| compound | symmetry | system | theory | remark | result |
|---|---|---|---|---|---|
| Nb3Au2C2 (niobium gold carbide) | No. 166 | - | ML-r²SCAN, quasi-harmonic to first order | - | mean linear thermal expansion coefficient at 300 K from r2SCAN 8 10⁻⁶/K |
| Ta3Ca electrode on Al2O3 | - | - | ML-r2SCAN | a learned potential made the glass; this method failed a lab check | effective work function (EWF) 3.3 eV |
| Sc3Si4Bi3 | No. 12 | - | ML-r²SCAN+rVV10 | without LO-TO splitting | highest-frequency Γ mode without LO–TO splitting 401 cm⁻¹ |
| AuSb2 on 3C-SiC(001) | - | - | ML-r2SCAN | - | energy per unit interface area 1.5 J m⁻² |
| ZnCd2Fe3F12 | P21/m | - | ML-r²SCAN+U | - | CBM effective mass 0.5 m_0 |
| Mn2BeTl4CoBr12 | No. 2 | - | ML-HSE06 | - | predicted band gap 3.2 eV |
| BaSr2GaO4F | I4/mcm | Ga vacancy | ML-r²SCAN with HSE06 band edges | further charges may be stable | donor level (0/1+) above E_v 1.6 eV |
| Sc3Cu2Al intermetallic | No. 164 | (01-12) surface plane | ML-r2SCAN | - | work function φ 3.7 eV |
| CaZrO3(001) (orthorhombic perovskite type)–Os(0001) interface | - | - | ML-r²SCAN+rVV10 with HSE06 band edges | - | Schottky barrier Φ_n 2.1 eV |
| amorphous Ge0.58Se0.42 | - | - | ML-r²SCAN+D3 | a learned potential made the glass | ΔE_form -0.1 eV atom⁻¹ |
| Fe2GaGe | I4/mmm | - | ML-r2SCAN | - | formation enthalpy 0.1 eV atom⁻¹ |
| amorphous LaAlOx (La:Al = 53:47) | - | - | ML-r²SCAN+rVV10 | a learned potential made the glass | modulus of elasticity 91 GPa |
| YCuZnAs2 (yttrium copper zinc arsenide) | No. 156 | - | ML-r2SCAN | - | static relative permittivity 27 |
| Tm5Bi3 intermetallic | No. 139 | - | ML-r2SCAN | - | room-temperature resistivity 65 μΩ·cm |
| bcc columbium | - | single manganese impurity atom | ML-r2SCAN | - | ΔH_sol (elemental solute reference) 0.2 eV |
| KTlCa2Cl6 (potassium thallium calcium chloride) | No. 1 | - | ML-r²SCAN+rVV10 | - | CBM effective mass 1.5 m_0 |
| Bi2(SeO3)3 | P21/c | F on O's site | ML-r²SCAN with HSE06 band edges | further charges may be stable | acceptor level (1−/0) above E_v 2.9 eV |
| amorphous La0.75Si0.13B0.12Ox | - | - | ML-r²SCAN+rVV10 | a learned potential made the glass | per-atom formation energy -3.5 eV atom⁻¹ |
| Rb2Sr(SeO3)2 | No. 166 | - | ML-r²SCAN+rVV10 | - | shear modulus 19 GPa |
| Al6H10Br4FeN2 | No. 11 | - | ML-r²SCAN+rVV10 | - | CBM effective mass 11 m_0 |
| NbFeZn intermetallic | No. 74 | - | ML-r2SCAN | - | formation enthalpy -0.1 eV atom⁻¹ |
| crystalline CoMo electrode on ZrO2 | - | - | ML-r2SCAN | a learned potential made the glass | W_sep (unrelaxed) 2.8 J m⁻² |
| In0.125Al0.125Ga0.75As0.375P0.625/Si0.90625Sn0.09375 on Si0.25Ge0.75(001) | - | - | ML-HSE06 + spin-orbit coupling | this method failed a lab check | barrier height for electrons going from In0.125Al0.125Ga0.75As0.375P0.625 to Si0.90625Sn0.09375 -0.6 eV |
| Li2NiIn intermetallic | No. 216 | - | ML-r2SCAN | - | room-temperature resistivity 9 μΩ·cm |